| Compound | Space group | Case | Theory | Lattice thermal conductivity at a grain size of 100 nm [W/mK] |
|---|---|---|---|---|
| orthorhombic Ba<sub>2</sub>ZnZrS<sub>5</sub> | Cmc2<sub>1</sub> | at a temperature of 300 K | ML-r2SCAN+rVV10 | 1.32 |
| In3Ga3Fe3Bi6Te14S7 | P63 | at 300 K | ML-DFT (r2SCAN) | 0.62 |
| monoclinic Ca<sub>3</sub>Al<sub>2</sub>P<sub>4</sub> | C2/c | at a temperature of 300 K | ML-DFT (r2SCAN) | 1.98 |
| tetragonal Ni<sub>2</sub>TiO<sub>4</sub> | P4<sub>1</sub>22 | at a temperature of 300 K | ML-DFT (r2SCAN) | 5.9 |
| Mg4TePoS2 | I-42m | at 300 K | ML-r2SCAN+rVV10 | 3.37 |
| Sr4CaO5 | I4/m | at 300 K | ML-DFT (r2SCAN) | 3.60 |
| PtS2 | Pa-3 | at 300 K | ML-DFT (r2SCAN) | 13.0 |
| rhombohedral MgInPS | R3m | at a temperature of 300 K | ML-r2SCAN+rVV10 | 9.5 |